Learned estimates of DFT results (not first-principles results)

[ML-r2SCAN meta-GGA] orthorhombic CaPdIn (space group Pnma, No. 62), Ca and In on each other's sites, charge: 0: formation energy of a pair of neighbouring anti-site defects = 1.23 eV
[ML-r2SCAN with HSE06 band edges] BaHfN2 (space group P4/nmm), Al on Hf's site, in the growth that favours it most (remark: further charges may be stable): E_form (EF at midgap) = 1.84 eV
[ML-r2SCAN+rVV10] NaYNpSe4 (space group Imma): predicted bandgap energy = 1.13 eV
[ML-r2SCAN+rVV10] In0.34Al0.27Sn0.21Ga0.18O1.605 glass (remark: a learned potential made the glass): Young's modulus (Y) = 123 GPa
[ML-HSE06 hybrid DFT] cubic YSc3O6 (space group Ia-3, No. 206), O self-interstitial (O(i)) (remark: further charges may be stable): ε(0/+1) − Ev = 0.74 eV
[ML-r2SCAN meta-GGA] hexagonal DyAl3C3 (space group P63/mmc, No. 194), (0001) facet, from the bulk band edges (remark: 4f levels left out): E_vac − E_VBM = 1.87 eV
[ML-r2SCAN meta-GGA] Sc impurity in Al at T = 700 K: ΔG_seg (bulk → GB) = -0.37 eV
[ML-RPBE] rhombohedral SrYMnFeO6 (space group R3, No. 146), (10-11) facet: RPBE ΔE_ads(*O) = 1.73 eV
[ML-r2SCAN+rVV10] amorphous B37Y32Al31 oxynitride with 13% N (remark: a learned potential made the glass): energy of formation ΔEf = -2.96 eV/atom
[ML-r2SCAN+rVV10 with HSE06 band edges] Ba3P14(010) contacted by ThP(100) (remark: this method failed a lab check): n-type SBH = 0.58 eV
[ML-r2SCAN meta-GGA] amorphous Si48Al35Ta17 oxynitride with 14% N (remark: a learned potential made the glass): per-atom formation energy = -2.67 eV/atom
[ML-r2SCAN+D4] rhombohedral Bi2Te2Se (space group R-3m, No. 166): directionally averaged lattice thermal conductivity κl at 300 K for a monoisotopic composition (Peierls–Boltzmann equation, r2SCAN) = 1.94 W/mK
[ML-r2SCAN+rVV10] monoclinic SrY2Te4 (space group P2/m, No. 10): predicted bandgap energy = 1.00 eV
[ML-r2SCAN+rVV10] orthorhombic NaTiN2H (space group Pbcm, No. 57): bulk elastic modulus = 67 GPa
[ML-r2SCAN+rVV10 with HSE06 band edges] PbO2(100) [P42/mnm] contacted by ScPt(110) (remark: this method failed a lab check): n-type SBH = -1.01 eV
[ML-r2SCAN+U] triclinic Co8Ag2PbS9F16 (space group P-1, No. 2): E_f = -1.53 eV/atom